Machine-learned estimates follow: all values approximate what the named method would give, and none is a calculation or measurement. Some random noise has been added.

For Fe on Ge's site next to interstitial vanadium in diamond-cubic Ge (Fd-3m), the ML-predicted HSE06 complex binding energy for neutral pair from neutral constituents (positive means attraction) is 2.4 eV.
The pair binding energy (positive if bound) for neutral defects that ML-predicted HSE06 assigns to a B dopant on a Ge site adjacent to an interstitial Li atom in zincblende SiGe (alloy with ordered site occupancy) is 1.5 eV.
ML-predicted HSE06 predicts the binding energy (positive if they attract) (between neutral defects) for a Ta interstitial defect complexed with an As substitutional in diamond-cubic germanium (Fd-3m) to be 0.6 eV.
The entry for zirconium at an interstitial site attached to a single Mg2V defect in elemental silicon (Si) records the ML-predicted HSE06 trap binding energy (last interstitial only, all species neutral, positive if trapped) as 1.7 eV.
For the association energy (positive = bound) for neutral pair from neutral constituents of the complex formed by a zinc substitutional on silicon and a zinc substitutional on silicon (ZnSi–ZnSi) in zinc-blende SiGe (ordered alloy), ML-predicted HSE06 yields 0.6 eV.
The binding energy of the complex for neutral defects (positive = bound) that ML-predicted HSE06 assigns to Ba on Ge's site next to interstitial Ta in diamond-cubic Ge (Fd-3m) is 2.26 eV.
As for a vacancy whose nearest neighbours include one Sn and one B in diamond-cubic germanium, the full dissociation energy (cost of separating the cluster into a vacancy and individual dopants, all neutral) with ML-predicted HSE06 comes out at 0.8 eV.
The ML-predicted HSE06 number for the complex binding energy (positive if bound) for neutral defects of As on Ge's site next to Sr on Ge's site in zinc-blende SiGe (F-43m, an ordered alloy) is 1.2 eV.
For a system consisting of the Ru–S complex (Ru_Ge–Sᵢ) in Ge, the ML-predicted HSE06 association energy (neutral pair from neutral constituents, isolated defects minus complex) is 1.1 eV.
In this work, the E<sub>b</sub> (positive = bound) for neutral defects for Co on Ge's site next to N on Ge's site in diamond-cubic Ge (Fd-3m) at the ML-predicted HSE06 level is about 1.7 eV.
The binding energy of the added interstitial obtained with ML-predicted HSE06 for a monovacancy with one Te substituted in its first shell in diamond-cubic germanium (No. 227) with an extra aluminum atom between lattice sites attached (remark: all defects neutral) is 4.79 eV.
Within the ML-predicted HSE06 approximation, the E_bind (neutral pair from neutral constituents, > 0 is attractive) for a Ge substitutional next to the Co interstitial in silicon-I takes the value 0.17 eV.
For the neutral-interstitial binding energy for interstitial carbon held at the dopant-decorated vacancy Al3V in diamond-cubic Ge (Fd-3m), the ML-predicted HSE06 value is 6.03 eV.
For the binding energy (positive if they attract) (between neutral defects) for oxygen at an interstitial site complexed with aluminum at an interstitial site in Ge, the ML-predicted HSE06 value is about 1.3 eV.
Here the complex binding energy for neutral defects (positive means attraction) for a Nb interstitial defect adjacent to As at the Ge position in zinc-blende SiGe (F-43m, ordered alloy structure) is given by ML-predicted HSE06 as 0.7 eV.
Going by ML-predicted HSE06, the binding energy of the added interstitial for a single titanium interstitial held at a vacant site bordered by two Te in substitutional positions in Si (remark: all defects neutral) should be 1.95 eV.
This section concerns the C_Ge-Ni_i associate in zincblende SiGe (chemically ordered alloy), whose binding energy (positive if they attract) (between neutral defects) in ML-predicted HSE06 is 0.3 eV.
For a vacancy with one Sn and one B on neighbouring lattice sites in α-germanium (remark: all defects neutral), the cumulative binding energy expected from ML-predicted HSE06 is 0.64 eV.
